Approximate values: calculated results with some random noise added.

Entry for the Ru (10-14) grain boundary (structure 2) with C at interstitial site 1: approximate r²SCAN segregation energy per defect = about -1.76 eV.
[approximate r2SCAN (VASP, on a learned potential's structure, mesh ang: 24)] The segregation energy per defect for the Ir Σ5(310) STGB with S_Ir at the loose site is -2.2 eV.
Evaluating the segregation energy per defect for the Ru (11-24) GB + C interstitial (site #3) with approximate r²SCAN gives -0.41 eV.
Method: approximate r²SCAN; property: segregation energy per defect; structure: the Mo Σ5(210) GB with C_i (site 3) + S_Mo (tight site); value: -2.5 eV.
With the approximate r²SCAN functional, the segregation energy per defect for a Σ17(530) grain boundary in Mo with C at interstitial site 2 works out to about -2.18 eV.
We report the approximate r2SCAN (VASP, on a learned potential's structure, mesh ang: 48) segregation energy per defect for a Σ17(530) grain boundary in Cu with O in hole 1 as -1.4 eV.
The short answer is that the approximate r2SCAN (Ansatz, on a learned potential's structure, mesh ang: 32) segregation energy per defect for a (20-23) boundary between ruthenium grains with interstitial oxygen impurities in cavities 1 and 3 is about -1.8 eV.
Checked the approximate r2SCAN (Ansatz, on a learned potential's structure, grain ang: 16, mesh ang: 40, relaxed ang: 11) segregation energy per defect for Ir Σ11(113) with Si_Ir at the tight GB site and got about -0.04 eV.
Result for a (21-30) Ru GB with C solute occupying the substitutional site with more free volume, approximate r2SCAN (Ansatz, on a learned potential's structure, coarse mesh) level, segregation energy per defect: about 1.04 eV.
Applied to a Σ5(210) copper grain boundary with oxygen segregated to interstitial site 1 in a 2-fold supercell, approximate LDA (VASP, on a learned potential's structure) gives the segregation energy per defect as about -0.92 eV.
For Cu Σ3(110) twist GB with C_i at site 1, the approximate r2SCAN (Ansatz, on a learned potential's structure, mesh ang: 32) segregation energy per defect is -0.92 eV.
Note on a (21-30) grain boundary in Ru, second form, with its roomy atom taken out and its tight atom taken out: segregation energy per defect with approximate r²SCAN is -1.0 eV.
In the approximate LDA (Quantum ESPRESSO, on a learned potential's structure) description of the Σ3(112) GB in Mo with a vacancy at its large-volume site, in a 2× supercell, the segregation energy per defect is about -0.6 eV.
As for the second structural variant of the Σ5(310) copper grain boundary with oxygen occupying interstice 2, the segregation energy per defect with approximate r²SCAN comes out at about -0.36 eV.
For the segregation energy per defect of the Ru (10-11) GB + C interstitial (site #2), approximate LDA (Quantum ESPRESSO, on a learned potential's structure, mesh ang: 32) yields about -0.52 eV.
For a system consisting of Cu Σ11(113) GB + C_i (site 2) + S_Cu (loose site) in a ×4 cell, the approximate r2SCAN (Ansatz, relaxing) segregation energy per defect is about -0.15 eV.
The approximate r2SCAN (Ansatz, relaxing) functional places the segregation energy per defect for the Ru (10-14) GB + S interstitial (site #1) at about -2.7 eV.
